ML-r2SCAN meta-GGA gives MgSiNP (Cc) a high-frequency dielectric constant ε∞ of 6.1. ML-r²SCAN+rVV10 predicts that Sb(0001) on Zr-ended SrZrO3(101) (orthorhombic perovskite structure) (remark: this method failed a lab check) has an interfacial cleavage energy of 0.4 J/m².